Machine-learning estimates, not calculations

When a tetragonal Si3Ge(112) [diamond structure (110)]/columbite CaNb2O6(100) junction is calculated with ML-r²SCAN+rVV10, the W_sep is 0.4 J/m². When a film of Na(110) on Sc-terminated aluminium diboride-type ScB2(0001) is calculated with ML-r²SCAN+rVV10 (remark: this method has passed no lab check, and failed one on pairs that react), the W_sep is 1.1 J/m². We ran ML-r²SCAN+rVV10 on a cubic LaZn(100)/L12 VRh3(100) junction and found that its W_sep is 4.1 J/m². When P63/mmc Zr(10-11) on P41212 Ti5Si4(100) is calculated with ML-r²SCAN+rVV10, the W_sep is 4.2 J/m². When a tetragonal Hf2Si(211)/trigonal Nd2O2Se(0001) junction is calculated with ML-r²SCAN+rVV10 (remark: this method failed a lab check: work of separation), the W_sep is 1.8 J/m². We ran ML-r²SCAN+rVV10 on a tetragonal Cu2CdSiTe4(001)/tetragonal SrTiN2(001) junction and found that its W_sep is 0.7 J/m². We ran ML-r²SCAN+rVV10 on an orthorhombic RuB2(001)/loellingite FeAs2(101) junction (remark: this method failed a lab check: work of separation) and found that its W_sep is 2.7 J/m². When a tetragonal Nb5Si3(110)/hexagonal Nd(0001) junction is calculated with ML-r²SCAN+rVV10, the W_sep is 3 J/m². When P63/mmc CuS(0001) on P3121 GaPO4(0001) is calculated with ML-r²SCAN+rVV10 (remark: this method failed a lab check: work of separation), the W_sep is 1.2 J/m². We ran ML-r²SCAN+rVV10 on Fm-3m YH2(111) on Cmcm TiSi2(021) and found that its W_sep is 1.9 J/m². When a rhombohedral LiPb(10-11)/tetragonal Ba3SiO5(001) junction is calculated with ML-r²SCAN+rVV10 (remark: this method failed a lab check: work of separation), the W_sep is 0.7 J/m². We ran ML-r²SCAN+rVV10 on a B2 TiTc(100)/cubic LiZn(111) junction and found that its W_sep is 2.6 J/m². When a film of Ag(001) on TiAl-terminated antiperovskite-type Ti3AlN(001) is calculated with ML-r²SCAN+rVV10 (remark: this method has passed no lab check, and failed one on pairs that react), the W_sep is 2.3 J/m². When a hexagonal Zn(10-10)/orthorhombic CaCl2(110) junction is calculated with ML-r²SCAN+rVV10 (remark: this method failed a lab check: work of separation), the W_sep is 0.3 J/m². When a cubic Li2AgSb(110)/cubic MgAl2O4(110) junction is calculated with ML-r²SCAN+rVV10, the W_sep is 1.2 J/m². We ran ML-r²SCAN+rVV10 on a film of Ga(010) on matlockite-type BiOCl(001) (remark: this method failed a lab check: a work of adhesion's change between two substrates) and found that its W_sep is 0.3 J/m². When a cubic FeRh(111)/monoclinic CoGe(100) junction is calculated with ML-r²SCAN+rVV10, the W_sep is 4 J/m². We ran ML-r²SCAN+rVV10 on a D022 NbGa3(101)/cubic KMgF3(100) junction (remark: this method failed a lab check: work of separation) and found that its W_sep is 0.4 J/m². When P6/mmm NbB2(10-11) on I4/mmm Ca4As2O(001) is calculated with ML-r²SCAN+rVV10 (remark: this method failed a lab check: work of separation), the W_sep is 1.1 J/m². We ran ML-r²SCAN+rVV10 on a film of Ti(0001) on rock salt-type LiCl(001) (remark: this method failed a lab check: a work of adhesion's change between two substrates) and found that its W_sep is 0.6 J/m². We ran ML-r²SCAN+rVV10 on a rock-salt PaAs(100)/tetragonal BaWO4(001) junction (remark: this method failed a lab check: work of separation) and found that its W_sep is 1.5 J/m². When a tetragonal ZrAl3(001)/tetragonal Pb2ZrTiO6(110) [perovskite (100)] junction is calculated with ML-r²SCAN+rVV10 (remark: this method failed a lab check: work of separation), the W_sep is 2 J/m². When P-6m2 TaN(10-10) on Pnnm PtGe2(101) is calculated with ML-r²SCAN+rVV10, the W_sep is 1.5 J/m². We ran ML-r²SCAN+rVV10 on an orthorhombic YGe(111)/cubic ZnAl2O4(100) junction (remark: this method failed a lab check: work of separation) and found that its W_sep is 2.2 J/m². When a hexagonal SrAg5(11-21)/tetragonal TiH2(101) junction is calculated with ML-r²SCAN+rVV10, the W_sep is 1.4 J/m². When an orthorhombic SrN6(113)/trigonal Se(10-10) junction is calculated with ML-r²SCAN+rVV10, the W_sep is 0.2 J/m². We ran ML-r²SCAN+rVV10 on a tetragonal Zr3Si(100)/cubic ZrIr3(100) junction and found that its W_sep is 5.5 J/m². We ran ML-r²SCAN+rVV10 on an orthorhombic Gd3NbO7(010)/monoclinic Zn3Mo2O9(001) junction and found that its W_sep is 1.7 J/m². We ran ML-r²SCAN+rVV10 on a film of La(111) on orthorhombic perovskite-type LaGaO3(120) (remark: this method failed a lab check: a work of adhesion's change between two substrates) and found that its W_sep is 2.5 J/m². We ran ML-r²SCAN+rVV10 on a B20 PdGa(110)/cubic CaSe(100) junction (remark: this method failed a lab check: work of separation) and found that its W_sep is 1 J/m². When a hexagonal SrAg5(0001)/hexagonal NiSb(0001) junction is calculated with ML-r²SCAN+rVV10, the W_sep is 2.1 J/m². We ran ML-r²SCAN+rVV10 on a film of Os(0001) on Ti-terminated orthorhombic perovskite-type CaTiO3(010) (remark: this method failed a lab check: a work of adhesion's change between two substrates) and found that its W_sep is 1.7 J/m².